Machine-learning estimates, not calculations

1. rutile TiO2, Mo-on-Ti substitution and Se occupying one O site on neighbouring sites: estimated HSE06 (remark: shallow levels aren't counted) +1/0 level, VBM-referenced 2.81 eV